Surrogate-model predictions

formula, functional, remark, result
B6As(10-11) (R-3m) covered by ThTe(110) (Pm-3m), ML-r2SCAN+rVV10, this method failed a lab check: work of separation, separation work 2.7 J m-2
W(100) (Im-3m) covered by VRh3(110) (Pm-3m), ML-r2SCAN+rVV10, -, separation work 5.8 J m-2
Pm-3m LaPb3(110) on P6/mmm TaB2(10-11), ML-r2SCAN+rVV10, -, separation work 1.7 J m-2
TiC(100) (Fm-3m) covered by Hf2Te(001) (C2/m), ML-r2SCAN+rVV10, -, separation work 1.4 J m-2
Pm-3m ZrRu(100) on Pm-3m YMg(100), ML-r2SCAN+rVV10, -, separation work 3.8 J m-2
Pbcn BiVO4(001) on R-3m RbSmSe2(10-14), ML-r2SCAN+rVV10, -, separation work 0.7 J m-2
B-terminated aluminium diboride-structured MgB2(10−14)–La(001) interface, ML-r2SCAN+rVV10, "this method has passed no lab check, and failed one on pairs that react", ideal work of separation (W_sep) 2.6 J m-2
Co2B(211) (I4/mcm) covered by MgAu(110) (Pm-3m), ML-r2SCAN+rVV10, -, separation work 2.8 J m-2
La2SiO5(10-1) (P2_1/c) covered by Cu(100) (Fm-3m), ML-r2SCAN+rVV10, this method failed a lab check: work of separation, separation work 1 J m-2
SrCaSn(001) (Pnma) covered by SiO2(101) (P4_12_12), ML-r2SCAN+rVV10, -, separation work 2.4 J m-2
I41/amd Mo2N(001) on Fm-3m SrS(100), ML-r2SCAN+rVV10, this method failed a lab check: work of separation, separation work 1 J m-2
ZrH2(101) (I4/mmm) covered by SrNb4O6(001) (P4/mmm), ML-r2SCAN+rVV10, -, separation work 1.2 J m-2
SrTiO3(100) (Pm-3m) covered by Cr3C2(001) (Pnma), ML-r2SCAN+rVV10, this method failed a lab check: work of separation, separation work 3.1 J m-2
Sr3GeO(010) (Pnma) covered by MgAu(100) (Pm-3m), ML-r2SCAN+rVV10, this method failed a lab check: work of separation, separation work 1.2 J m-2
CdSe(10-10) (P6_3mc) covered by Ru(0001) (P6_3/mmc), ML-r2SCAN+rVV10, this method failed a lab check: work of separation, separation work 1.8 J m-2
Ba2Bi2O5(10-1) (P2_1/c) covered by Na2Te(111) (Fm-3m), ML-r2SCAN+rVV10, -, separation work 0.5 J m-2
ZrO2(111) (Fm-3m) covered by TaAs(101) (I4_1md), ML-r2SCAN+rVV10, this method failed a lab check: work of separation, separation work 1.3 J m-2
Al(111) (Fm-3m) covered by V3Sn(100) (Pm-3n), ML-r2SCAN+rVV10, -, separation work 3.1 J m-2
Sm(0001) (P6_3/mmc) covered by PtSe2(0001) (P-3m1), ML-r2SCAN+rVV10, -, separation work 2.4 J m-2
Te2O5(001) (P2_1) covered by RuAl(111) (Pm-3m), ML-r2SCAN+rVV10, this method failed a lab check: work of separation, separation work 2.1 J m-2
ZnS(100) (F-43m) covered by HoHg(110) (Pm-3m), ML-r2SCAN+rVV10, this method failed a lab check: work of separation, separation work 2 J m-2
P(010) (Cmce) covered by YGe(001) (Cmcm), ML-r2SCAN+rVV10, this method failed a lab check: work of separation, separation work 1 J m-2
I4/mmm ZrH2(101) on Fm-3m Al(100), ML-r2SCAN+rVV10, -, separation work 2.2 J m-2
Im-3m Nb(111) on Pm-3m FeCo(110), ML-r2SCAN+rVV10, -, separation work 4.3 J m-2
β-YF3-structured YF3(001)–Sr(001) interface, ML-r2SCAN+rVV10, this method failed a lab check: a work of adhesion's change between two substrates, ideal work of separation (W_sep) 0.8 J m-2
PtS(001) (P4_2/mmc) covered by ZrN(100) (Fm-3m), ML-r2SCAN+rVV10, this method failed a lab check: work of separation, separation work 1.9 J m-2
Ca4P2O(001) (I4/mmm) covered by Nb3B2(110) (P4/mbm), ML-r2SCAN+rVV10, this method failed a lab check: work of separation, separation work 1.7 J m-2
ScPd3(111) (Pm-3m) covered by TiGe2(001) (Fddd), ML-r2SCAN+rVV10, -, separation work 3.2 J m-2
AlGaAs2(100) (P-4m2) [zincblende (110)] covered by Gd2BiO2(103) (I4/mmm), ML-r2SCAN+rVV10, this method failed a lab check: work of separation, separation work 1 J m-2
WN(0001) (P-6m2) covered by V3Sb(110) (Pm-3n), ML-r2SCAN+rVV10, -, separation work 6.8 J m-2
CaSc2O4(001) (Pnma) covered by NiSi2(111) (Fm-3m), ML-r2SCAN+rVV10, this method failed a lab check: work of separation, separation work 1.4 J m-2
Pnma IrGe(001) on P63/mmc Hf(0001), ML-r2SCAN+rVV10, -, separation work 4.4 J m-2